Estimates, from a fitted model

Columns: ML-estimated volume per atom [Å³]; ML-estimated highest Raman-active frequency [cm⁻¹]
Mn3S4 (Fd-3m) is 18.79 341
Li0.82Ag0.18AlSe2 is 22.9 437
H5CBTeN is 12.75 3483
caesium tribromide is 38.1 234
MnFeHRuO5 (P212121) is 10.18 1334
CuNiF6 is 11.18 593
AgBrIn2S3 is 24.2 352
MoSCl4 (P21/c, No. 14) is 26.4 549